Estimated by a model fitted to DFT

With estimated r2SCAN+rVV10, we obtain for Mo2B(211) covered by Nb6C5(11-1) a work of separation per unit area of 4.02 J m⁻².
With estimated r2SCAN+rVV10, we obtain for TiRe(110) covered by Ti(10-10) a work of separation per unit area of 4.96 J m⁻².
Calculations on SrBi2Ta2O9(100) covered by ScB2(11-20) with estimated r2SCAN+rVV10 (remark: this method failed a lab check: work of separation) yield a work of separation per unit area of 3.5 J m⁻².
Calculations on the Cd(0001)–MoC(10−11) (tungsten carbide structure) interface with estimated r2SCAN+rVV10 (remark: this method has passed no lab check, and failed one on pairs that react) yield an interface separation energy of 2 J m⁻².
With estimated r2SCAN+rVV10, we obtain for the K(110)–LaAlO3(10−14) (rhombohedral perovskite structure) interface (remark: this method failed a lab check: a work of adhesion's change between two substrates) an interface separation energy of 0.58 J m⁻².
With estimated r2SCAN+rVV10, we obtain for Fm-3m KF(100) on F-43m ZrCoBi(100) a work of separation per unit area of 0.51 J m⁻².
Calculations on SiTe2(0001) covered by Pt3Ge2(100) with estimated r2SCAN+rVV10 yield a work of separation per unit area of 1.77 J m⁻².
With estimated r2SCAN+rVV10, we obtain for Mo2C(010) covered by Nb2Se3(10-1) a work of separation per unit area of 1.94 J m⁻².
Calculations on Bi12GeO20(110) covered by Ni3Ge(110) with estimated r2SCAN+rVV10 (remark: this method failed a lab check: work of separation) yield a work of separation per unit area of 1.69 J m⁻².
With estimated r2SCAN+rVV10, we obtain for PtGe2(110) covered by ZrTe(10-10) a work of separation per unit area of 0.73 J m⁻².
With estimated r2SCAN+rVV10, we obtain for IrP3(100) covered by NdOCl(001) a work of separation per unit area of 0.34 J m⁻².
Calculations on I4/mcm Hf2Si(001) on I-42d AgAlTe2(101) with estimated r2SCAN+rVV10 (remark: this method failed a lab check: work of separation) yield a work of separation per unit area of 2.29 J m⁻².
Calculations on SrRuO3(010) covered by PtIn2(111) with estimated r2SCAN+rVV10 yield a work of separation per unit area of 1.78 J m⁻².
With estimated r2SCAN+rVV10, we obtain for AlF3(01-12) covered by VH2(110) (remark: this method failed a lab check: work of separation) a work of separation per unit area of 0.87 J m⁻².
Calculations on Na(110) on B-ended NbB2(0001) (aluminium diboride structure) with estimated r2SCAN+rVV10 (remark: this method has passed no lab check, and failed one on pairs that react) yield an interface separation energy of 1.94 J m⁻².
Calculations on Ge(111) covered by Na(100) with estimated r2SCAN+rVV10 (remark: this method failed a lab check: work of separation) yield a work of separation per unit area of 1.46 J m⁻².
Calculations on PdCu3(110) covered by Re(0001) with estimated r2SCAN+rVV10 yield a work of separation per unit area of 3.73 J m⁻².
With estimated r2SCAN+rVV10, we obtain for Pm-3m TmMg(110) on P63/mmc MoS2(0001) (remark: this method failed a lab check: work of separation) a work of separation per unit area of 1.58 J m⁻².
With estimated r2SCAN+rVV10, we obtain for GaSb(100) covered by LiGa(100) (remark: this method failed a lab check: work of separation) a work of separation per unit area of 1.74 J m⁻².
With estimated r2SCAN+rVV10, we obtain for P63/mmc Nb2GaC(0001) on R-3m PtCoO2(01-12) a work of separation per unit area of 4.24 J m⁻².
Calculations on HoRh(100) covered by Ni3Se2(01-12) with estimated r2SCAN+rVV10 yield a work of separation per unit area of 2.86 J m⁻².
Calculations on Cu2WS4(001) covered by WO3(001) with estimated r2SCAN+rVV10 yield a work of separation per unit area of 0.25 J m⁻².
Calculations on RbHoSe2(11-20) covered by WC(10-10) with estimated r2SCAN+rVV10 (remark: this method failed a lab check: work of separation) yield a work of separation per unit area of 1.06 J m⁻².
With estimated r2SCAN+rVV10, we obtain for Pm-3m ThRh3(110) on I-42d CuGaS2(101) (remark: this method failed a lab check: work of separation) a work of separation per unit area of 2.33 J m⁻².
Calculations on R-3m Bi(0001) on Pbcn W2C(010) with estimated r2SCAN+rVV10 yield a work of separation per unit area of 1.92 J m⁻².
Calculations on Pm-3m Pd3Sn(100) on F-43m CuBr(100) with estimated r2SCAN+rVV10 (remark: this method failed a lab check: work of separation) yield a work of separation per unit area of 1.34 J m⁻².
Calculations on BaTe2(112) covered by TiN(100) with estimated r2SCAN+rVV10 (remark: this method failed a lab check: work of separation) yield a work of separation per unit area of 0.75 J m⁻².
Calculations on CuInSe2(110) covered by RuSi(110) with estimated r2SCAN+rVV10 yield a work of separation per unit area of 1.45 J m⁻².
Calculations on the Ta(110)–Li2SiO3(100) (lithium metasilicate structure) interface with estimated r2SCAN+rVV10 (remark: this method failed a lab check: a work of adhesion's change between two substrates) yield an interface separation energy of 0.81 J m⁻².
With estimated r2SCAN+rVV10, we obtain for the Au(111)–TiSi2(001) (C54 structure) interface (remark: this method has passed no lab check, and failed one on pairs that react) an interface separation energy of 2.44 J m⁻².
Calculations on tetragonal MoO2(001) covered by MoGe2(101) with estimated r2SCAN+rVV10 yield a work of separation per unit area of 2.06 J m⁻².
Calculations on TaSe3(001) covered by Mn5Ge3(10-10) with estimated r2SCAN+rVV10 yield a work of separation per unit area of 1.01 J m⁻².